Predictions of a model fitted to DFT for materials that may not exist

We ran ML-r²SCANh on langasite-type Ca<sub>3</sub>Ga<sub>3</sub>TaSi<sub>2</sub>O<sub>14</sub> and found that its ε(0) is 23.
We ran ML-PBEsol+U on Co<sub>3</sub>Si<sub>2</sub>O<sub>5</sub>Cl<sub>4</sub> in P31m and found that its ε(0) is 6.1.
We ran ML-PBEsol+U on Nd5TaWO12 in C2/m and found that its ε(0) is 21.
When NiNb<sub>2</sub>N<sub>4</sub> in C2/c is calculated with ML-r²SCAN, the ε(0) is 43.